# A fitted model's guesses for known or invented materials (not simulated directly)

We ran ML-r2SCAN on AlNiZn2 [I4/mmm] and found that its plasma frequency is 6.77 eV.
We ran ML-r²SCAN+rVV10 with HSE06 band edges on AgBr(110) deposited on SiC(110) (F-43m) and found that its valence offset (film less substrate) is -0.04 eV.
When a neutral sulfur-site vacancy in Ac2Gd4Ge2S3Sb [P4mm] (S-rich growth conditions) is calculated with ML-r²SCAN+rVV10, the formation energy is 5.36 eV.
We ran ML-r²SCANh on SrSn(SiO3)2 [R-3] and found that its electronic permittivity is 3.31.
When amorphous Si50Ta39Al11 oxide is calculated with ML-r2SCAN (remark: a learned potential made the glass), the formation energy is -2.94 eV/atom.
We ran ML-HSE06 with spin-orbit coupling where it matters, over all directions on La2AcWO6Cl3 [P21/m] and found that its electron effective mass is 3.6 electron masses.
When the (221) face of Ga3Zr [Pm-3m] is calculated with ML-r²SCAN+rVV10, the work function is 4.21 eV.
When B2Eu2H2O11P2 [C2/c] is calculated with ML-r2SCAN, the electron effective mass is 0.56 electron masses.
We ran ML-HSE06 on a cesium-site vacancy in Br8CsH2Sb [I422] (remark: further charges may be stable) and found that its transition level above valence band (0/-1) is 0.67 eV.
We ran ML-r2SCAN on amorphous Zr78W22 (remark: a learned potential made the glass) and found that its formation energy is 0.19 eV/atom.
We ran an ML model of the study of adsorption in HSE06+D4 (starting from r²SCAN's structures) on the (001) face of AuGa2La3 [P4/mmm] and found that its adsorption energy of Cl by HSE06+D4 is -2.75 eV.
When I solute in hcp Co at 700 K is calculated with ML-r2SCAN, the free energy of segregation to grain boundaries is -1.14 eV.